compound & space group & theory & estimated bandgap energy [eV] \\
\hline
C$_{17}$H$_{15}$N$_5$O$_2$ & P1 & ML-HSE & 3.37 \\